Estimates for ideal, clean interfaces

[ML-estimated r²SCAN+rVV10] RbLaSe2(10-14)/Rb2P3(001) stack: work of separation = 0.27 J/m²
[ML-estimated r²SCAN+rVV10] HfW2(110)/BaPd(010) stack: work of separation = 2.33 J/m²